Predictions of a model fitted to DFT for possibly hypothetical materials (not simulated directly):

When tetragonal Mn2 O10 Ra6 (I4/m, no. 87) is calculated with ML-r²SCAN, without spin-orbit coupling, over all directions, the electron effective mass m* is 7 mₑ.